# Machine-learning estimates for possibly hypothetical materials

Hf2Pd on top of GaN (10-10) by ML-DFT (r2SCAN) -> interface energy -0.54 J/m²